Output of a DFT surrogate for possibly hypothetical materials.

At the ML-r²SCAN+rVV10 level, a Fm-3m calcium telluride (100)/Fm-3m strontium fluoride (111) junction (remark: this method failed a lab check) shows a work of separation of 0.54 J/m^2.

At the ML-r²SCAN+rVV10 level, a Fm-3m LaMg3(100)/Fm-3m Co2FeAl(110) junction (remark: this method failed a lab check) shows a work of separation of 2.60 J/m^2.

At the ML-r²SCAN+rVV10 level, P-1 HfZrO4(001) [baddeleyite (001)] on C2/m Ni3Sn4(20-1) (remark: this method failed a lab check) shows a work of separation of 1.08 J/m^2.

According to ML-r²SCAN+rVV10, a P6_3mc beryllium oxide (11-20)/R-3m antimony(0001) junction (remark: this method failed a lab check) has a work of separation of 0.30 J/m^2.

At the ML-r²SCAN+rVV10 level, a P4/mmm MnGa(001)/P2/c scandium niobate (110) junction (remark: this method failed a lab check) shows a work of separation of 1.50 J/m^2.

At the ML-r²SCAN+rVV10 level, a R-3m KTbS2(10-14)/P-4m2 InGaAs2(100) [zincblende (110)] junction (remark: this method failed a lab check) shows a work of separation of 0.58 J/m^2.

At the ML-r²SCAN+rVV10 level, a P6/mmm titanium diboride (0001)/Fm-3m platinum(111) junction, fit 2 (remark: this method failed a lab check) shows a work of separation of 6.25 J/m^2.

According to ML-r²SCAN+rVV10, a Pm-3m TmIn3(110)/R-3m KTbS2(10-14) junction (remark: this method failed a lab check) has a work of separation of 0.82 J/m^2.

At the ML-r²SCAN+rVV10 level, a Pbam Y4C5(010)/P-3m1 Ge2As2Te5(0001) junction (remark: this method failed a lab check) shows a work of separation of 1.64 J/m^2.

At the ML-r²SCAN+rVV10 level, a Pnnm ruthenium diantimonide (110)/Cmce iron disilicide (010) junction (remark: this method failed a lab check) shows a work of separation of 2.09 J/m^2.

At the ML-r²SCAN+rVV10 level, a P-3m1 CaZn2P2(0001)/P-3m1 Ge2As2Te5(0001) junction (remark: this method failed a lab check) shows a work of separation of 0.47 J/m^2.

At the ML-r²SCAN+rVV10 level, a Pm-3m TmTl(110)/P-3m1 titanium ditelluride (0001) junction (remark: this method failed a lab check) shows a work of separation of 1.15 J/m^2.

According to ML-r²SCAN+rVV10, a P4/mmm SrNb4O6(001)/P-4m2 InGaAs2(100) [zincblende (110)] junction (remark: this method failed a lab check) has a work of separation of 0.85 J/m^2.

At the ML-r²SCAN+rVV10 level, R-3m SrSn2As2(0001) on P63mc AlN(10-10) (remark: this method failed a lab check) shows a work of separation of 0.69 J/m^2.

According to ML-r²SCAN+rVV10, Pm-3m LaPd3(100) on Pm-3m BaZrO3(100) (remark: this method failed a lab check) has a work of separation of 2.14 J/m^2.

At the ML-r²SCAN+rVV10 level, a Fm-3m barium oxide (100)/Pa-3 copper disulfide (100) junction (remark: this method failed a lab check) shows a work of separation of 0.55 J/m^2.

According to ML-r²SCAN+rVV10, an I-4 trinickel phosphide (110)/Ibam Ba2ZnAs2(110) junction (remark: this method failed a lab check) has a work of separation of 1.16 J/m^2.

According to ML-r²SCAN+rVV10, a F-43m boron nitride (100)/I4/mmm diplatinum silicide (100) junction (remark: this method failed a lab check) has a work of separation of 2.39 J/m^2.

According to ML-r²SCAN+rVV10, a F-43m aluminum antimonide (110)/C2/m CuAl(11-2) junction (remark: this method failed a lab check) has a work of separation of 1.52 J/m^2.

At the ML-r²SCAN+rVV10 level, a Pm-3m cesium lead fluoride (100)/Pnma tin monosulfide (100) junction (remark: this method failed a lab check) shows a work of separation of 0.34 J/m^2.

At the ML-r²SCAN+rVV10 level, a P2_1/m hafnium trisulfide (001)/C2/m Ni3Sn4(20-1) junction, fit 4 (remark: this method failed a lab check) shows a work of separation of 0.78 J/m^2.

At the ML-r²SCAN+rVV10 level, a Fm-3m niobium nitride (100)/F-43m cadmium sulfide (110) junction (remark: this method failed a lab check) shows a work of separation of 0.95 J/m^2.

At the ML-r²SCAN+rVV10 level, a Fm-3m aluminum(100)/P6/mmm ThNi2(10-10) junction (remark: this method failed a lab check) shows a work of separation of 4.41 J/m^2.

At the ML-r²SCAN+rVV10 level, a P6_3/m Nb3S4(11-20)/I-42d silver aluminum sulfide (101) junction (remark: this method failed a lab check) shows a work of separation of 0.82 J/m^2.

At the ML-r²SCAN+rVV10 level, a P-6m2 molybdenum phosphide (10-10)/Pbca zinc monoantimonide (001) junction (remark: this method failed a lab check) shows a work of separation of 1.07 J/m^2.

At the ML-r²SCAN+rVV10 level, I4/mmm Th2N2Te(101) on Ibam SiS2(100) (remark: this method failed a lab check) shows a work of separation of 0.26 J/m^2.

According to ML-r²SCAN+rVV10, R-3 ZnSnF6(01-12) on F-43m YNiBi(110), fit 2 (remark: this method failed a lab check) has a work of separation of 1.46 J/m^2.

At the ML-r²SCAN+rVV10 level, a Fm-3m protactinium nitride (100)/Ia-3 yttrium oxide (110) junction (remark: this method failed a lab check) shows a work of separation of 1.51 J/m^2.

At the ML-r²SCAN+rVV10 level, a P6/mmm ThNi2(10-10)/Fm-3m Ir2FeAl(110) junction (remark: this method failed a lab check) shows a work of separation of 4.43 J/m^2.

At the ML-r²SCAN+rVV10 level, I4/mmm Mn2Au(001) on P2/c InNbO4(110) (remark: this method failed a lab check) shows a work of separation of 1.80 J/m^2.

According to ML-r²SCAN+rVV10, an I4/mmm indium(101)/Pnma trinickel boride (011) junction, fit 2 (remark: this method failed a lab check) has a work of separation of 3.03 J/m^2.

According to ML-r²SCAN+rVV10, a Fm-3m aluminum(110)/Fm-3m lead sulfide (100) junction (remark: this method failed a lab check) has a work of separation of 0.82 J/m^2.